Task: estimate the ML-r2SCAN+rVV10 result for NaLiBe6B2O10 [Pmm2].
Answer: estimated bandgap energy 5.78 eV

Q: What does ML-r2SCAN+rVV10 give for Al3YSe8S2 [P-1, #2]?
A: The estimated bandgap energy is 1.46 eV.

Task: estimate the ML-r2SCAN result for AgMnS2O8 [C2/m, #12].
Answer: estimated bandgap energy 0.54 eV

Q: What does ML-r2SCAN give for CRhSn [Pnma, #62]?
A: The estimated bandgap energy is 0.00 eV.

Q: What does ML-r2SCAN give for FeTlMnSbF8 [P-1, #2]?
A: The estimated bandgap energy is 1.48 eV.

Task: estimate the ML-r2SCAN result for NbHf8Y10N17 [I4_1md, #109].
Answer: estimated bandgap energy 0.00 eV

Q: What does ML-r2SCAN give for Ca8Al3Cu3Ge2 [P-3c1]?
A: The estimated bandgap energy is 0.00 eV.

Task: estimate the ML-r2SCAN result for Hg2Sn2Co2Fe6Ba [C2/m, #12].
Answer: estimated bandgap energy 0.00 eV

Task: estimate the ML-r2SCAN+U result for MgV4O10 [Amm2].
Answer: estimated bandgap energy 1.18 eV

Q: What does ML-r2SCAN give for Pt2GeSi [Pmn2_1, #31]?
A: The estimated bandgap energy is 0.00 eV.

Task: estimate the ML-r2SCAN result for La4ON2 [I4/mmm, #139].
Answer: estimated bandgap energy 0.00 eV

Q: What does ML-r2SCAN give for In8Sc5Rb5O21 [P1, #1]?
A: The estimated bandgap energy is 2.16 eV.

Q: What does ML-r2SCAN+rVV10 give for C5H14AsNO4 [P-31m, #162]?
A: The estimated bandgap energy is 5.17 eV.

Task: estimate the ML-r2SCANh result for Ru4Nb4LaNa7O24 [P1, #1].
Answer: estimated bandgap energy 0.77 eV

Task: estimate the ML-r2SCAN result for HfInAsS5 [Pnma, #62].
Answer: estimated bandgap energy 1.19 eV

Q: What does ML-r2SCAN+rVV10 give for SrBa2Na4As4 [Immm, #71]?
A: The estimated bandgap energy is 0.39 eV.

Task: estimate the ML-r2SCAN result for Al9Zn2Ba3 [Immm, #71].
Answer: estimated bandgap energy 0.00 eV

Task: estimate the ML-r2SCAN+rVV10 result for BiGaMg2 [R-3m, #166].
Answer: estimated bandgap energy 0.00 eV

Task: estimate the ML-r2SCAN result for RuMg4Au5 [P4/mmm].
Answer: estimated bandgap energy 0.00 eV

Task: estimate the ML-r2SCAN result for U4Os7N3O3 [Pmm2].
Answer: estimated bandgap energy 0.00 eV

Q: What does ML-r2SCAN+rVV10 give for Cd2LaSb2As5S6 [P2_1, #4]?
A: The estimated bandgap energy is 1.31 eV.

Q: What does ML-r2SCAN give for Co2TiSc3 [Cmcm, #63]?
A: The estimated bandgap energy is 0.00 eV.

Q: What does ML-r2SCAN give for Ga4Ag3 [C2/m, #12]?
A: The estimated bandgap energy is 0.00 eV.

Q: What does ML-optB86b-vdW give for Cd2Na2Te3 [R-3m, #166]?
A: The estimated bandgap energy is 0.74 eV.